Output of a DFT surrogate for materials that may not exist.

Crystal, Symmetry, Method, Mean lattice thermal conductivity with one isotope of each element at 300 K by the Boltzmann equation in r2SCAN [W/(m K)]
Ba₄OF₆, "P4₂/nmc, No. 137", ML-r²SCAN, 3.9